1. melt-quenched amorphous Ge0.26Sb0.21Te0.53: ML-r2SCAN with HSE06's shift (remark: a learned potential made the glass; this method failed a lab check) predicted Tauc gap 0.50 eV
2. melt-quenched amorphous ZrScSiOxNy (Zr:Sc:Si = 68:16:16, O:N = 83:17): ML-r2SCAN with HSE06's shift (remark: a learned potential made the glass; this method failed a lab check) predicted Tauc gap 3.96 eV
3. a-Sn0.61Ga0.12As0.27: ML-r2SCAN with HSE06's shift (remark: a learned potential made the glass; this method failed a lab check) predicted Tauc gap 0.31 eV
4. melt-quenched amorphous BiGeTaOxNy (Bi:Ge:Ta = 54:33:13, O:N = 91:9): ML-r2SCAN with HSE06's shift (remark: a learned potential made the glass; this method failed a lab check) predicted Tauc gap 3.49 eV
5. melt-quenched amorphous SiMgOxNy (Si:Mg = 88:12, O:N = 64:36): ML-r2SCAN with HSE06's shift (remark: a learned potential made the glass; this method failed a lab check) predicted Tauc gap 5.39 eV
6. melt-quenched amorphous Zr0.51Zn0.33La0.16O1.59: ML-r2SCAN with HSE06's shift (remark: a learned potential made the glass; this method failed a lab check) predicted Tauc gap 4.92 eV
7. melt-quenched amorphous La0.5Zr0.25Sr0.13Al0.12O1.56: ML-r2SCAN with HSE06's shift (remark: a learned potential made the glass; this method failed a lab check) predicted Tauc gap 5.22 eV
8. melt-quenched amorphous Ti0.39Hf0.36Nb0.25O2.125: ML-r2SCAN with HSE06's shift (remark: a learned potential made the glass; this method failed a lab check) predicted Tauc gap 4.17 eV
9. melt-quenched amorphous Cu0.48As0.18Se0.34: ML-r2SCAN with HSE06's shift (remark: a learned potential made the glass; this method failed a lab check) predicted Tauc gap 1.44 eV
10. melt-quenched amorphous Si0.68K0.22Zr0.1O1.67: ML-r2SCAN with HSE06's shift (remark: a learned potential made the glass; this method failed a lab check) predicted Tauc gap 5.93 eV
11. melt-quenched amorphous Mg0.46Ge0.39P0.15O1.615: ML-r2SCAN with HSE06's shift (remark: a learned potential made the glass; this method failed a lab check) predicted Tauc gap 4.70 eV
12. melt-quenched amorphous Te0.68Ge0.26P0.06O2.03: ML-r2SCAN with HSE06's shift (remark: a learned potential made the glass; this method failed a lab check) predicted Tauc gap 3.75 eV
13. melt-quenched amorphous Ge0.14Sb0.3S0.56: ML-r2SCAN with HSE06's shift (remark: a learned potential made the glass; this method failed a lab check) predicted Tauc gap 1.46 eV
14. melt-quenched amorphous BSiOxNy (B:Si = 67:33, O:N = 75:25): ML-r2SCAN with HSE06's shift (remark: a learned potential made the glass; this method failed a lab check) predicted Tauc gap 5.46 eV
15. melt-quenched amorphous Ge0.26Si0.46As0.28: ML-r2SCAN with HSE06's shift (remark: a learned potential made the glass; this method failed a lab check) predicted Tauc gap 1.03 eV
16. melt-quenched amorphous Al0.41La0.39In0.12Hf0.08O1.54: ML-r2SCAN with HSE06's shift (remark: a learned potential made the glass; this method failed a lab check) predicted Tauc gap 5.06 eV